Ag3ReCu5Th2Cl22 (No. 9) by ML-r2SCAN+rVV10 -> E_coh with spin-orbit coupling 3.59 eV per atom
Zn6Al3Ca11 (No. 148) by ML-r2SCAN meta-GGA -> E_coh with spin-orbit coupling 2.35 eV per atom
SnLa3S6 (No. 6) by ML-r2SCAN+rVV10 -> E_coh with spin-orbit coupling 5.38 eV per atom
Bi3In2Hf3 (No. 193) by ML-r2SCAN meta-GGA -> E_coh with spin-orbit coupling 3.54 eV per atom
Bi4Ru3Mn (No. 10) by ML-r2SCAN meta-GGA -> E_coh with spin-orbit coupling 3.42 eV per atom
Li2SnS3 (C2/c) by ML-r2SCAN+rVV10 -> E_coh with spin-orbit coupling 3.70 eV per atom
Zr2Al17RhSe7 (Pmmm) by ML-r2SCAN meta-GGA -> E_coh with spin-orbit coupling 4.07 eV per atom
ZnCo8 (No. 139) by ML-r2SCAN meta-GGA -> E_coh with spin-orbit coupling 4.26 eV per atom